Output of a DFT surrogate:

1. MnUO4 in R3: ML-r2SCAN+U vibrational contribution to the free energy at 50 K 56.9 meV/atom